Estimates from a network trained on simulations for materials that may not exist (not first-principles results).

monolayer GaTe contacted by ZrSiSe
functional: ML-r²SCAN+rVV10 with HSE06 band edges
remark: this method failed a lab check
Schottky barrier to the conduction band: 1.33 eV

monolayer α-In2Se3 (tetrahedral In down) contacted by Ir(111)
functional: ML-r²SCAN+rVV10 with HSE06 band edges
remark: this method failed a lab check
Schottky barrier to the conduction band: 0.58 eV

monolayer GeS on Y(10-10)
functional: ML-r²SCAN+rVV10 with HSE06 band edges
remark: this method failed a lab check
Schottky barrier to the conduction band: 1.13 eV

monolayer SnS contacted by TiN(100)
functional: ML-r²SCAN+rVV10 with HSE06 band edges
remark: this method failed a lab check
Schottky barrier to the conduction band: 0.27 eV

monolayer MoTe2 contacted by CoSi2(111)
functional: ML-r²SCAN+rVV10 with HSE06 band edges
remark: this method failed a lab check
Schottky barrier to the conduction band: 1.08 eV

monolayer GaSe contacted by Re(0001)
functional: ML-r²SCAN+rVV10 with HSE06 band edges
remark: this method failed a lab check
Schottky barrier to the conduction band: 0.74 eV

monolayer GaTe contacted by ZrC(100)
functional: ML-r²SCAN+rVV10 with HSE06 band edges
remark: this method failed a lab check
Schottky barrier to the conduction band: 0.49 eV

monolayer ZrNCl contacted by Ru(11-20)
functional: ML-r²SCAN+rVV10 with HSE06 band edges
remark: this method failed a lab check
Schottky barrier to the conduction band: 0.00 eV

monolayer α-In2Se3 (octahedral In down) contacted by RhTe2
functional: ML-r²SCAN+rVV10 with HSE06 band edges
remark: this method failed a lab check
Schottky barrier to the conduction band: -0.15 eV

monolayer PtS2 contacted by Ti3C2Cl2
functional: ML-r²SCAN+rVV10 with HSE06 band edges
remark: this method failed a lab check
Schottky barrier to the conduction band: 0.45 eV

monolayer α-In2Se3 (tetrahedral In down) contacted by Hf(10-10)
functional: ML-r²SCAN+rVV10 with HSE06 band edges
remark: this method failed a lab check
Schottky barrier to the conduction band: 0.40 eV

monolayer GaTe contacted by Hf(10-10)
functional: ML-r²SCAN+rVV10 with HSE06 band edges
remark: this method failed a lab check
Schottky barrier to the conduction band: 1.20 eV

monolayer PtTe2 contacted by Zn(10-10)
functional: ML-r²SCAN+rVV10 with HSE06 band edges
remark: this method failed a lab check
Schottky barrier to the conduction band: 0.70 eV

monolayer SnO on Pt(110)
functional: ML-r²SCAN+rVV10 with HSE06 band edges
remark: this method failed a lab check
Schottky barrier to the conduction band: 2.16 eV

monolayer HfS2 contacted by CoSi2(111)
functional: ML-r²SCAN+rVV10 with HSE06 band edges
remark: this method failed a lab check
Schottky barrier to the conduction band: 0.37 eV

monolayer BiOI on Sc(0001)
functional: ML-r²SCAN+rVV10 with HSE06 band edges
remark: this method failed a lab check
Schottky barrier to the conduction band: -0.79 eV

monolayer MoS2 contacted by ZrC(100)
functional: ML-r²SCAN+rVV10 with HSE06 band edges
remark: this method failed a lab check
Schottky barrier to the conduction band: 0.17 eV

monolayer ZrNCl contacted by Sn(100)
functional: ML-r²SCAN+rVV10 with HSE06 band edges
remark: this method failed a lab check
Schottky barrier to the conduction band: 0.19 eV

monolayer SnS2 contacted by NbC(100)
functional: ML-r²SCAN+rVV10 with HSE06 band edges
remark: this method failed a lab check
Schottky barrier to the conduction band: 0.14 eV

monolayer BiOBr on Ru(0001)
functional: ML-r²SCAN+rVV10 with HSE06 band edges
remark: this method failed a lab check
Schottky barrier to the conduction band: -0.49 eV

monolayer MoTe2 contacted by Ag(100)
functional: ML-r²SCAN+rVV10 with HSE06 band edges
remark: this method failed a lab check
Schottky barrier to the conduction band: 0.47 eV

monolayer α-In2Se3 (octahedral In down) on Au(110)
functional: ML-r²SCAN+rVV10 with HSE06 band edges
remark: this method failed a lab check
Schottky barrier to the conduction band: -0.49 eV

monolayer SnSe contacted by Pt(111)
functional: ML-r²SCAN+rVV10 with HSE06 band edges
remark: this method failed a lab check
Schottky barrier to the conduction band: 0.87 eV

monolayer MoS2 contacted by TaN(100)
functional: ML-r²SCAN+rVV10 with HSE06 band edges
remark: this method failed a lab check
Schottky barrier to the conduction band: 0.38 eV